Estimated by a model fitted to DFT

| Compound | Case | Functional | Remark | Result |
|---|---|---|---|---|
| diamond | nearest-neighbour configuration of the F-on-C substitution and S substituting for C | ML-HSE06 | shallow levels aren't counted | ε(0/-1) referenced to the valence band edge 3.46 eV |
| low quartz (SiO2) | C occupying one O site adjacent to an interstitial Si atom | ML-predicted HSE06 | shallow levels aren't counted | ε(+1/0) referenced to the valence band edge 4.77 eV |
| 4H-SiC | P on C's site next to interstitial Ni | ML-HSE06 | shallow levels aren't counted | (+2/+1) level measured from the valence band maximum 0.53 eV |
| monoclinic HfO2 | P on Hf's site next to interstitial O | estimated HSE06 | shallow levels aren't counted | transition level above valence band (+2/+1) 0.9 eV |
| sinoite (Si2N2O) | Be_Si substitution paired with the Si vacancy | ML-estimated HSE06 | shallow levels aren't counted | 0/-1 level relative to the VBM 1.62 eV |